Predictions of a model fitted to DFT for real and hypothetical materials (not simulated directly)

When YF3(010) contacted by TaIr3(111) is calculated with ML-r²SCAN+rVV10 with HSE06 band edges (remark: this method failed a lab check), the Schottky barrier Φ_n is 3.93 eV.